Values estimated by a neural network

TmCuRh (P-62m) was studied in ML-r2SCAN, where its ε_2 at 3 eV excluding the intraband (Drude) term equals 14.6.

ScVNi2 (Pm) was studied in ML-r2SCAN, where its ε_2 at 3 eV excluding the intraband (Drude) term equals 17.8.